Machine-learning estimates for known or invented materials

Calculations on the (201) tetragonal B2 Nb2 V1 surface (P4/mbm) with ML-r2SCAN yield an electron work function of 4.36 eV.